# Approximate values from a learned model for materials that may not exist (not simulated directly)

With ML-r2SCAN+rVV10, we obtain for Fe (110) in contact with Al-terminated LiAlO$_2$ (101) (γ-LiAlO2 type) (remark: this method failed a lab check) a work of adhesion (limited to the metal's work of cohesion) of 1.9 J/m2.

With ML-r2SCAN+rVV10, we obtain for Rh (001) in contact with MoB (112) (α-MoB type) (remark: this method failed a lab check) a work of adhesion (limited to the metal's work of cohesion) of 5 J/m2.

With ML-r2SCAN+rVV10, we obtain for Ta (110) in contact with W-terminated WC (0001) (tungsten carbide type) (remark: this method failed a lab check) a work of adhesion (limited to the metal's work of cohesion) of 6 J/m2.

Calculations on Pb (111) in contact with LiAlO$_2$ (100) (γ-LiAlO2 type) with ML-r2SCAN+rVV10 (remark: this method failed a lab check) yield a work of adhesion (limited to the metal's work of cohesion) of 0.31 J/m2.

Calculations on Sb (0001) in contact with PtSi (111) (MnP type) with ML-r2SCAN+rVV10 (remark: this method failed a lab check) yield a work of adhesion (limited to the metal's work of cohesion) of 0.6 J/m2.

With ML-r2SCAN+rVV10, we obtain for W(110) on Sc2Si2O7(110) (thortveitite structure) (remark: this method failed a lab check) a work of adhesion (limited to the metal's work of cohesion) of 1.3 J/m2.

Calculations on Rh (111) in contact with SiC (11$\bar{2}$0) (4H structure) with ML-r2SCAN+rVV10 (remark: this method failed a lab check) yield a work of adhesion (limited to the metal's work of cohesion) of 3.6 J/m2.

With ML-r2SCAN+rVV10, we obtain for Ir (001) in contact with LaB$_6$ (111) (calcium hexaboride type) (remark: this method failed a lab check) a work of adhesion (limited to the metal's work of cohesion) of 3.6 J/m2.

With ML-r2SCAN+rVV10, we obtain for Rh (001) in contact with SrF$_2$ (110) (fluorite type) (remark: this method failed a lab check) a work of adhesion (limited to the metal's work of cohesion) of 0.6 J/m2.

With ML-r2SCAN+rVV10, we obtain for Bi (0001) in contact with Pt$_2$Si (112) (ThH2 type) (remark: this method failed a lab check) a work of adhesion (limited to the metal's work of cohesion) of 0.6 J/m2.

With ML-r2SCAN+rVV10, we obtain for Ag(001) on CaTiO3(100) (orthorhombic perovskite structure) (remark: this method failed a lab check) a work of adhesion (limited to the metal's work of cohesion) of 0.7 J/m2.

Calculations on Ag(111) on Li2O(111) (antifluorite structure) with ML-r2SCAN+rVV10 (remark: this method failed a lab check) yield a work of adhesion (limited to the metal's work of cohesion) of 0.6 J/m2.